Within ML-r2SCAN, Y2Nb2SbMg in P4mm, No. 99 is found to have a bulk modulus K of 79 GPa.
Ba4Nb2CdP2O15 in P-1, No. 2 was studied in ML-r2SCAN, where its bulk modulus K equals 81 GPa.